Surrogate-model predictions

- film of I4/mmm Sr2TiO4(001) on P42/mnm TiO2(110): surrogate r²SCAN+rVV10 work of separation 0.61 J/m²
- P63/m Nb3Se4(10-10) on Fd-3m TiW(100) [bcc (100)]: surrogate r²SCAN+rVV10 work of separation 2.24 J/m²
- film of P4/mmm MnIr(101) on C2/m MgV2O6(001): surrogate r²SCAN+rVV10 (remark: this method failed a lab check: work of separation) work of separation 1.33 J/m²
- film of F-43m ScNiBi(110) on Fm-3m CaF2(110): surrogate r²SCAN+rVV10 work of separation 0.81 J/m²
- Cmcm Hf3AlN(010) on Pm-3m Ni3Ge(111): surrogate r²SCAN+rVV10 work of separation 4.45 J/m²
- film of I4/mmm In(101) on P4/mbm Ta3B2(110): surrogate r²SCAN+rVV10 work of separation 3.12 J/m²
- film of Pmmn RuB2(100) on Imma BaAg2(011): surrogate r²SCAN+rVV10 work of separation 1.92 J/m²
- film of P63/mmc Pm(0001) on P63/mmc Be(0001): surrogate r²SCAN+rVV10 work of separation 2.74 J/m²
- Im-3 IrP3(100) on R-3m CuAlO2(01-12): surrogate r²SCAN+rVV10 work of separation 0.62 J/m²
- P-3m1 Sc2C(0001) on Imma BaAg2(011): surrogate r²SCAN+rVV10 work of separation 1.53 J/m²
- Al3Sc(111)/antifluorite-structured Li2O(110) stack: surrogate r²SCAN+rVV10 (remark: this method failed a lab check: a work of adhesion's change between two substrates) work of separation 1.33 J/m²
- film of I41md NbP(001) on Cmcm Pd3Te2(110): surrogate r²SCAN+rVV10 work of separation 3.56 J/m²
- P4/mmm NbIr(110) on P63/mmc Tl(10-10): surrogate r²SCAN+rVV10 work of separation 2.27 J/m²
- film of Pm-3m BaSnO3(100) on Fm-3m NiO(100): surrogate r²SCAN+rVV10 work of separation 2.67 J/m²
- Pm-3m ScPd3(110) on Pnma HfSi(001): surrogate r²SCAN+rVV10 work of separation 3.52 J/m²
- film of P6/mmm LaCu2(0001) on Fm-3m Na2Te(111): surrogate r²SCAN+rVV10 (remark: this method failed a lab check: work of separation) work of separation 0.6 J/m²